Calculated results with some random noise added

ZB gallium monoarsenide, B_{Ga}-N_{As} pair by approximate hybrid DFT (HSE06) → complex binding energy for p-type limit, E_F = E_v (energy released on pairing) -0.23 eV
alpha-quartz silicon(IV) oxide (space group P3221), Hf_{Si}-Sn_{Si} pair by approximate hybrid DFT (HSE06) (remark: the host may rearrange around Hf_Si–Sn_Si(-1)) → complex binding energy for n-type limit, E_F = E_c (energy released on pairing) 0.01 eV
alpha-gallium mononitride, C_{N}-Si_{Ga} pair by approximate hybrid DFT (HSE06) → complex binding energy for E_F = E_v + E_g/2 (energy released on pairing) 0.63 eV
α-germanium, Vac_{Ge}-H_{i} pair by approximate hybrid DFT (HSE06) → complex binding energy for Vac_{Ge}[2−] + H_{i}[1+] -> (Vac_{Ge}–H_{i})[1−] (energy released on pairing) 1.81 eV
c-elemental silicon, substitutional gold atom adjacent to a vanadium interstitial by approximate hybrid DFT (HSE06) → complex binding energy for Au_{Si}[1−] + vanadium_{i}[1+] -> (Au_{Si}–vanadium_{i})[0] (energy released on pairing) 1.86 eV
beta-trisilicon tetranitride, Vac_{Si}-H_{i} pair by approximate hybrid DFT (HSE06) (remark: the host may rearrange around v_Si–H_i(0); v_Si can rearrange into a lower defect) → complex binding energy for neutral defects (energy released on pairing) 5.71 eV
monoclinic ordered Hf0.5Zr0.5O2 (space group Pc), C_{O}-Y_{Zr} pair, chemically ordered alloy by approximate hybrid DFT (HSE06) → complex binding energy for C_{O}[1−] + Y_{Zr}[1−] -> (C_{O}–Y_{Zr})[2−] (energy released on pairing) -0.03 eV
InGaZnO4 (space group P2/m), Sn on Ga's site next to a vacancy of Zn, an ordered alloy by approximate hybrid DFT (HSE06) (remark: the host may rearrange around Sn_Ga–v_Zn(+2); a lower state of Sn_Ga–v_Zn(+2) may be missing; the host may rearrange around v_Zn(+1); a lower state of v_Zn(+1) may be missing) → complex binding energy for Sn_{Ga}[1+] + Vac_{Zn}[1+] -> (Sn_{Ga}–Vac_{Zn})[2+] (energy released on pairing) 0.28 eV
4H-carborundum (space group P63mc), Be_{Si}-F_{i} pair by approximate hybrid DFT (HSE06) (remark: Be_Si–F_i can rearrange into a lower defect) → complex binding energy for Be_{Si}[2−] + F_{i}[1−] -> (Be_{Si}–F_{i})[3−] (energy released on pairing) -1.04 eV
h-boron nitride, Be_{B}-Vac_{N} pair by approximate hybrid DFT (HSE06) → complex binding energy for neutral defects (energy released on pairing) 5.34 eV
cubic diindium trioxide, F_{O}-Vac_{In} pair by approximate hybrid DFT (HSE06) (remark: the host may rearrange around F_O–v_In(+1)) → complex binding energy for F_{O}[1+] + Vac_{In}[0] -> (F_{O}–Vac_{In})[1+] (energy released on pairing) 1.26 eV
monoclinic HfO2 (space group P21/c), Si on Hf's site next to W on Hf's site by approximate hybrid DFT (HSE06) → complex binding energy for neutral defects (energy released on pairing) 0.03 eV
α-aluminum(III) oxide, C_{Al}-H_{i} pair by approximate hybrid DFT (HSE06) → complex binding energy for C_{Al}[1−] + H_{i}[1+] -> (C_{Al}–H_{i})[0] (energy released on pairing) 4.25 eV
2H-aluminium nitride, C_{N}-C_{N} pair by approximate hybrid DFT (HSE06) → complex binding energy for E_F = E_v + E_g/2 (energy released on pairing) -0.58 eV
monoclinic zirconium(IV) oxide, F_{i}-H_{i} pair by approximate hybrid DFT (HSE06) (remark: F_i–H_i can rearrange into a lower defect; the host may rearrange around F_i(0); F_i can rearrange into a lower defect) → complex binding energy for neutral defects (energy released on pairing) 3.66 eV
hafnon (hafnium(IV) silicate), F_{O}-F_{O} pair by approximate hybrid DFT (HSE06) → complex binding energy for F_{O}[1+] + F_{O}[1+] -> (F_{O}–F_{O})[2+] (energy released on pairing) -0.09 eV
tungstenite (tungsten(IV) sulfide) (space group P63/mmc), Re_{W}-Vac_{S} pair by approximate hybrid DFT (HSE06) (remark: the donor level of Re_W is probably too deep) → complex binding energy for n-type limit, E_F = E_c (energy released on pairing) 1.33 eV
CuAu-I ordered In0.5Ga0.5As, Be_{Ga}-Si_{In} pair, chemically ordered alloy by approximate hybrid DFT (HSE06) → complex binding energy for neutral defects (energy released on pairing) 1.27 eV
diamond (carbon), Mg_{C}-O_{C} pair by approximate hybrid DFT (HSE06) → complex binding energy for neutral defects (energy released on pairing) 5.81 eV
monoclinic gallium sesquioxide, Be_{Ga}-S_{O} pair by approximate hybrid DFT (HSE06) → complex binding energy for neutral defects (energy released on pairing) 1.46 eV
molybdenite (moly disulfide) (space group P63/mmc), P_{S}-Se_{S} pair by approximate hybrid DFT (HSE06) (remark: P_S–Se_S(-1) has its parts in two layers) → complex binding energy for P_{S}[1−] + Se_{S}[0] -> (P_{S}–Se_{S})[1−] (energy released on pairing) 0.71 eV
wurtzite ZnO (space group P63mc), Ag on Zn's site next to Si on Zn's site by approximate hybrid DFT (HSE06) → complex binding energy for neutral defects (energy released on pairing) 2.18 eV
rutile tin(IV) oxide, Ta_{Sn}-Vac_{Sn} pair by approximate hybrid DFT (HSE06) (remark: Ta_Sn–v_Sn(+2) can rearrange into a lower defect; the host may rearrange around Ta_Sn–v_Sn(+2); a lower state of Ta_Sn–v_Sn(+2) may be missing; Ta_Sn–v_Sn can rearrange into a lower defect; v_Sn(0) can rearrange into a lower defect; the host may rearrange around v_Sn(0); v_Sn can rearrange into a lower defect) → complex binding energy for Ta_{Sn}[1+] + Vac_{Sn}[0] + h⁺ -> (Ta_{Sn}–Vac_{Sn})[2+] (energy released on pairing) 2.73 eV